intermetallic Ti₁₅Ga₁₅Pt₄Au₆ (space group R32, no. 155) by ML-r2SCAN => bulk modulus K 143 GPa
calcium gallium silicide (Ca₈Ga₂Si) (space group C2/m, no. 12) by ML-r2SCAN => formation energy from the elements -0.32 eV atom⁻¹
lithium vanadium niobium oxide (Li₈VNb₇O₂₄) (space group R3, no. 146), lithium vacancy hopping, ion charge: 1, path: the easiest by ML-HSE06 on a learned potential's paths => migration energy 1.19 eV
copper zinc gallium sulfide (CuZn₂GaS₄) (space group I-42m, no. 121), at 300 K by ML-r²SCAN+rVV10 => κL (isotopically pure) 16.2 W/(m·K)
AuAlN2 (space group Pna21), Al migration by the vacancy mechanism, charge: 3, path: the easiest by ML-r²SCAN on a learned potential's paths => migration energy 2.14 eV
amorphous Si23Te66S11 by ML-r²SCAN+rVV10 (remark: a learned potential made the glass) => formation energy per atom -0.07 eV atom⁻¹
a-(Ta₂O₅)₀.₂₃(TiO₂)₀.₃₈₂(SiO₂)₀.₃₀₃(Nb₂O₅)₀.₀₈₆ by ML-r²SCAN with HSE06's shift (remark: a learned potential made the glass; this method failed a lab check) => predicted band gap energy by the Tauc method 4.38 eV
SiO₂(001) [I-42d] with a hexagonal Be(10-10) overlayer by ML-r²SCAN+rVV10 with HSE06 band edges (remark: this method failed a lab check) => n-SBH 2.93 eV